Machine-learning estimates, not calculations

We ran estimated r²SCAN+rVV10 on hexagonal MoC(10-10) with a tetragonal ZrAl3(001) overlayer and found that its work of separation W_sep is 4.57 J/m^2.